Predictions of a model fitted to DFT for real and hypothetical materials (not simulated directly).

ML-HSE06+D3 gives monoclinic BiAl2S5 (C2/m) an estimated band gap of 2.2 eV.
ML-HSE06 + spin-orbit coupling predicts that an InxAl1−xP (x = 0.8125)/CdSe1−xTex (x = 0.3125) heterostructure, (001) orientation, at the in-plane lattice constant of InP (remark: this method failed a lab check) has a valence band discontinuity ΔEv (positive if higher in In0.8125Al0.1875P) of -0.3 eV.
ML-DFT (r2SCAN) gives Mn and Si on each other's sites in Mn4Si7 (P-4c2) (charge: 0) a formation energy of a pair of neighbouring anti-site defects of 3.8 eV.
ML-r2SCAN+rVV10 gives Fd-3m Ti2C(111) on Im-3m W(111) (remark: this method failed a lab check) a work of interfacial separation of 5.2 J/m^2.
ML-r2SCAN+rVV10 predicts that a hexagonal TaB2 (10-12)/cubic GaP (100) stack (remark: this method failed a lab check) has a work of interfacial separation of 3.0 J/m^2.
ML-r2SCAN+rVV10 gives cubic Li3BiO3 (P2_13) a ΔEf of -1.8 eV atom⁻¹.
ML-r2SCAN+rVV10 predicts that tetragonal B2Te5 (I4/m) has an orientation-averaged linear expansion coefficient α(300 K) of 13 10⁻⁶/K.
ML-DFT (r2SCAN) gives monoclinic V2Pd3Au3Se14 (C2/m) an estimated band gap of 0.0 eV.
ML-r2SCAN+rVV10 gives amorphous germanium-arsenic-tellurium (43 at.% Ge, 25 at.% As and 32 at.% Te) (remark: a learned potential made the glass) a formation energy of 0.1 eV atom⁻¹.
ML-r2SCAN+rVV10 predicts that monolayer WSSe (Se side down) on Ti3C2Cl2 has a work of adhesion W_adh for rigid separation of 0.3 J/m^2.
ML-DFT (r2SCAN) predicts that ScIn3 on Ge(110) has an interface energy per unit area of 0.5 J/m^2.
ML-r2SCAN+rVV10 with HSE06 band edges gives O on As's site in YGaAs2 (Pmc21) (remark: further charges may be stable) an E(+/0) - E_VBM of 0.5 eV.
ML-r2SCAN+rVV10 gives Fd-3m ZrW2(111) on P-3m1 BaMg2Sb2(0001), fit 2 (remark: this method failed a lab check) a work of interfacial separation of 2.6 J/m^2.
ML-hybrid DFT (HSE06) predicts that the (010) surface plane of monoclinic Sr2Pt2Se3Cl2O9 (Cm) (from the bulk band edges) has an ionisation energy of 6.5 eV.
ML-r2SCAN+rVV10 with HSE06 band edges gives the Al (111)/CeO2 (111) (fluorite type) interface a Schottky barrier height for electrons of 0.7 eV.
ML-hybrid DFT (HSE06) predicts that hexagonal Ca5ZnO(PO4)3 (P6_3/m) has a ΔEf of -2.9 eV atom⁻¹.